Machine-learning estimates for possibly hypothetical materials:

Calculations on a neutral barium vacancy in tetragonal Ba2ThS4 [I4/mmm, #139] (barium chemical potential at its upper limit) with ML-DFT-r2SCAN yield a defect formation enthalpy ΔHf of 7.03 eV. With ML-r2SCAN+rVV10, we obtain for a neutral tellurium vacancy in trigonal AgLa4BiTe3 [P-3m1, #164] (tellurium chemical potential at its upper limit) a defect formation enthalpy ΔHf of 4.41 eV. With ML-DFT-r2SCAN, we obtain for a neutral oxygen vacancy in orthorhombic NiTa6O16 [Amm2, #38] (oxygen chemical potential at its upper limit) a defect formation enthalpy ΔHf of 5.07 eV. With ML-DFT-r2SCAN, we obtain for a neutral C vacancy in Fe2Mn2C3 [C2/m] (C-rich) a defect formation enthalpy ΔHf of 0.22 eV. With ML-DFT-r2SCAN, we obtain for a neutral Pd vacancy in CaPd5 [P6/mmm] (Pd-rich) a defect formation enthalpy ΔHf of 0.90 eV. With ML-r2SCAN+U, we obtain for a neutral oxygen vacancy in wadsleyite-type Co2SiO4 (oxygen chemical potential at its upper limit) a defect formation enthalpy ΔHf of 5.49 eV. Calculations on a neutral Pd vacancy in Y3PdGe2 [Pnma] (Pd-rich) with ML-DFT-r2SCAN yield a defect formation enthalpy ΔHf of 2.15 eV. With ML-r2SCAN+rVV10, we obtain for a neutral selenium vacancy in cubic DyCd2Ag4Se2S2 [Fm-3m, #225] (selenium chemical potential at its upper limit) a defect formation enthalpy ΔHf of 1.95 eV. Calculations on a neutral tellurium vacancy in triclinic AgScHgSnTe4 [P-1, #2] (tellurium chemical potential at its upper limit) with ML-r2SCAN+rVV10 yield a defect formation enthalpy ΔHf of 1.47 eV. Calculations on a neutral germanium vacancy in rhombohedral HfGeI6 [R3, #146] (germanium chemical potential at its upper limit) with ML-r2SCAN+rVV10 yield a defect formation enthalpy ΔHf of 1.75 eV. Calculations on a neutral chromium vacancy in triclinic Gd8Cr7O24 [P-1, #2] (chromium chemical potential at its upper limit) with ML-DFT-r2SCAN yield a defect formation enthalpy ΔHf of 5.33 eV. Calculations on a neutral yttrium vacancy in tetragonal Y2Sn2Cu [I41md, #109] (yttrium chemical potential at its upper limit) with ML-DFT-r2SCAN yield a defect formation enthalpy ΔHf of 2.86 eV.